Approximate values from a learned model for possibly hypothetical materials (not first-principles results).

C2H6SrN8O4 (C2/c), neutral Sr vacancy, Sr-rich | ML-r2SCAN+rVV10 | change in total magnetization: 1.73 μB